# Estimates from a network trained on simulations for possibly hypothetical materials

Ni7PdZn8 intermetallic [P-1], neutral vacant Zn site, zinc-rich environment
functional: ML-r²SCAN
defect formation energy: 1.55 eV

Li6H4O [Cmcm], neutral vacant H site, hydrogen-rich environment
functional: ML-r²SCAN
defect formation energy: 2.18 eV

MgAlScO4 (magnesium aluminum scandium oxide) [Imma], neutral vacant O site, oxygen-rich environment
functional: ML-r2SCAN+U
defect formation energy: 7.16 eV

Mg5Pd2 intermetallic [P63/mmc], neutral vacant Pd site, palladium-rich environment
functional: ML-r²SCAN
defect formation energy: 1.88 eV

W3Se2S4 [P-3m1], neutral vacant W site, tungsten-rich environment
functional: ML-r²SCAN
defect formation energy: 5.91 eV

CaCuScTe3 [P21/m], neutral Sc vacancy, Sc-rich
functional: ML-r2SCAN+rVV10
defect formation energy: 4.99 eV

LiUO2(NO3)3 [R-3c], neutral vacant Li site, lithium-rich environment
functional: ML-r²SCAN
defect formation energy: 6.33 eV

Mo2Se3 [R-3c], neutral Mo vacancy, Mo-rich
functional: ML-r2SCAN+U
defect formation energy: 0.96 eV

Sr3Ni4In2 intermetallic [C2/m], neutral vacant In site, indium-rich environment
functional: ML-r²SCAN
defect formation energy: 1.90 eV

La6Cu3Si4Ir [R3m], neutral vacant La site, lanthanum-rich environment
functional: ML-r²SCAN
defect formation energy: 2.62 eV

SrCu2As2 (strontium copper arsenide) [I4/mmm], neutral vacant As site, arsenic-rich environment
functional: ML-r²SCAN
defect formation energy: 0.98 eV

Li2SrNb2S7 (lithium strontium niobium sulfide) [I4/mmm], neutral vacant S site, sulfur-rich environment
functional: ML-r²SCAN
defect formation energy: 0.47 eV

La3BiO3 [C2/m], neutral Bi vacancy, Bi-rich
functional: ML-r²SCAN
defect formation energy: 3.20 eV

Mg2Pd8Se (magnesium palladium selenide) [Immm], neutral vacant Se site, selenium-rich environment
functional: ML-r²SCAN
defect formation energy: 2.39 eV

nickel orthovanadate [P21], neutral vacant O site, oxygen-rich environment
functional: ML-r²SCAN
defect formation energy: 4.12 eV

copper niobium selenide [P-43m], neutral vacant Cu site, copper-rich environment
functional: ML-r²SCAN
defect formation energy: 0.99 eV